Estimates for ideal, clean interfaces

Cu2ZnGeS4(001) [I-42m]/BaF2(111) [Fm-3m] junction
functional: ML-r2SCAN+rVV10
work of separation: 0.41 J/m²

C2/m CuAl(001) on R-3m CuAlO2(01-12)
functional: ML-r2SCAN+rVV10
remark: this method failed a lab check: work of separation
work of separation: 1.36 J/m²

Ru5Si3(010) [Pbam]/ScPt3(100) [Pm-3m] junction
functional: ML-r2SCAN+rVV10
work of separation: 4.05 J/m²

YZn(110) [Pm-3m]/LiAlSi(110) [F-43m] junction
functional: ML-r2SCAN+rVV10
remark: this method failed a lab check: work of separation
work of separation: 1.86 J/m²